Estimated by a model fitted to DFT

- A15 W (100) deposited on CuSe$_{2}$ (010): estimated r²SCAN+rVV10 work of interfacial separation 3.46 J/m2
- Ba$_{2}$Nb$_{5}$O$_{9}$ (001) deposited on Be (0001): estimated r²SCAN+rVV10 work of interfacial separation 1.55 J/m2
- LuRh$_{2}$ (111) deposited on YAlO$_{3}$ (110): estimated r²SCAN+rVV10 (remark: this method failed a lab check: work of separation) work of interfacial separation 2.28 J/m2
- MnPt (110) deposited on AlP (110): estimated r²SCAN+rVV10 (remark: this method failed a lab check: work of separation) work of interfacial separation 2.07 J/m2
- SrSn (111) deposited on LaBi (100): estimated r²SCAN+rVV10 work of interfacial separation 0.86 J/m2
- TiRu (110) deposited on Nb$_{3}$Sn (110): estimated r²SCAN+rVV10 work of interfacial separation 4.79 J/m2
- Na(110) on InTaO4(−111) (wolframite structure): estimated r²SCAN+rVV10 (remark: this method failed a lab check: a work of adhesion's change between two substrates) work of separation (WoS) 1.49 J/m2
- P6/mmm AlB2(0001) on Pm-3m ScAl3(111): estimated r²SCAN+rVV10 work of interfacial separation 3.08 J/m2
- Nb$_{3}$Ge (100) deposited on MgSiN$_{2}$ (010): estimated r²SCAN+rVV10 (remark: this method failed a lab check: work of separation) work of interfacial separation 2.83 J/m2
- Fm-3m Cu(100) on P2/c Lu2WO6(001): estimated r²SCAN+rVV10 (remark: this method failed a lab check: work of separation) work of interfacial separation 1.25 J/m2
- Ga (010) on a MgWO$_{4}$ (−111) substrate: estimated r²SCAN+rVV10 (remark: this method failed a lab check: a work of adhesion's change between two substrates) work of separation (WoS) 0.67 J/m2
- rhombohedral RbLaS₂ (101̄4) with a zinc-blende ZnTe (110) overlayer: estimated r²SCAN+rVV10 work of interfacial separation 0.43 J/m2
- P4/mmm MnPd(110) on P-6m2 WC(10-10): estimated r²SCAN+rVV10 work of interfacial separation 3.49 J/m2
- InP (110) deposited on wurtzite CuI (11-20): estimated r²SCAN+rVV10 work of interfacial separation 0.41 J/m2
- Ag$_{2}$GeS$_{3}$ (100) deposited on CaAgAs (10-10): estimated r²SCAN+rVV10 work of interfacial separation 1.03 J/m2
- Im-3m K(100) on P4/mmm CoPt(100): estimated r²SCAN+rVV10 work of interfacial separation 1.7 J/m2
- Sr (001) on a CoO-terminated PtCoO$_{2}$ (01−11) substrate: estimated r²SCAN+rVV10 (remark: this method has passed no lab check, and failed one on pairs that react) work of separation (WoS) 2.49 J/m2
- Pd (111) on a Ti$_{2}$N (110) substrate: estimated r²SCAN+rVV10 (remark: this method has passed no lab check, and failed one on pairs that react) work of separation (WoS) 4.33 J/m2
- TiAlN$_{2}$ (001) [rock salt (100)] deposited on FeNi$_{3}$ (111): estimated r²SCAN+rVV10 work of interfacial separation 3.03 J/m2
- Ti$_{2}$O (0001) deposited on KLuS$_{2}$ (0001): estimated r²SCAN+rVV10 (remark: this method failed a lab check: work of separation) work of interfacial separation 0.52 J/m2
- SrPd$_{5}$ (10-10) deposited on LuIr$_{2}$ (100): estimated r²SCAN+rVV10 work of interfacial separation 4.17 J/m2
- YB$_{4}$ (001) deposited on InP (110): estimated r²SCAN+rVV10 (remark: this method failed a lab check: work of separation) work of interfacial separation 1.88 J/m2
- Fm-3m Au(100) on F-43m BeS(110): estimated r²SCAN+rVV10 (remark: this method failed a lab check: work of separation) work of interfacial separation 0.75 J/m2
- Sc (0001) on a WO$_{2}$ (100) substrate: estimated r²SCAN+rVV10 (remark: this method has passed no lab check, and failed one on pairs that react) work of separation (WoS) 3.31 J/m2
- FeSe$_{2}$ (010) deposited on Gd$_{3}$NbO$_{7}$ (010): estimated r²SCAN+rVV10 work of interfacial separation 0.84 J/m2
- I41md TaAs(101) on Cmcm CaSO4(001): estimated r²SCAN+rVV10 (remark: this method failed a lab check: work of separation) work of interfacial separation 0.31 J/m2
- Co$_{2}$Si (100) deposited on PdGa (110): estimated r²SCAN+rVV10 work of interfacial separation 3.71 J/m2
- YPt$_{3}$ (110) deposited on LaCuOS (001): estimated r²SCAN+rVV10 (remark: this method failed a lab check: work of separation) work of interfacial separation 2.57 J/m2
- Sn (101) deposited on PrB$_{6}$ (111): estimated r²SCAN+rVV10 work of interfacial separation 0.99 J/m2
- Cu$_{3}$Au (100) deposited on YSe (100): estimated r²SCAN+rVV10 work of interfacial separation 1.74 J/m2
- Ti$_{3}$SiC$_{2}$ (0001) deposited on BaSb$_{2}$O$_{6}$ (10-11): estimated r²SCAN+rVV10 (remark: this method failed a lab check: work of separation) work of interfacial separation 4.61 J/m2
- I4/mcm Ta2B(001) on Pm-3m ScPd3(100): estimated r²SCAN+rVV10 work of interfacial separation 4.85 J/m2